Estimates for ideal, clean interfaces

We ran estimated r2SCAN+rVV10 on SrP(10-10) on Ca3SnO(110) and found that its work of separation per unit area is 1.3 J/m².
We ran estimated r2SCAN+rVV10 on Fm-3m Pt(100) on P-4m2 InGaAs2(100) [zincblende (110)] (remark: this method failed a lab check: work of separation) and found that its work of separation per unit area is 3.1 J/m².
We ran estimated r2SCAN+rVV10 on titanium digermanide (111) on MgPd(100) and found that its work of separation per unit area is 2.9 J/m².
We ran estimated r2SCAN+rVV10 on Zr9S2(101) on LiPb(11-20) and found that its work of separation per unit area is 2.1 J/m².
We ran estimated r2SCAN+rVV10 on P-3m1 TiSe2(0001) on I41md NbP(101) and found that its work of separation per unit area is 0.9 J/m².
We ran estimated r2SCAN+rVV10 on C2/m NbAs2(001) on I4/mmm TiAl3(112) and found that its work of separation per unit area is 3 J/m².
When niobium monoboride (001) on cubic copper(I) iodide (110) is calculated with estimated r2SCAN+rVV10 (remark: this method failed a lab check: work of separation), the work of separation per unit area is 1.7 J/m².
We ran estimated r2SCAN+rVV10 on Pm-3m ScRh3(111) on P-3m1 Sb2Te(0001) and found that its work of separation per unit area is 2.2 J/m².
We ran estimated r2SCAN+rVV10 on lithium bromide (100) on calcium iodide (0001) and found that its work of separation per unit area is 0.2 J/m².
When zinc oxide (10-10) on rubidium chloride (100) is calculated with estimated r2SCAN+rVV10, the work of separation per unit area is 0.4 J/m².
When I4/mmm WSi2(001) on Fmmm Cs2P3(001) is calculated with estimated r2SCAN+rVV10 (remark: this method failed a lab check: work of separation), the work of separation per unit area is 0.4 J/m².
When thallium antimony telluride (01-12) on Ag2BaSnS4(010) is calculated with estimated r2SCAN+rVV10, the work of separation per unit area is 0.5 J/m².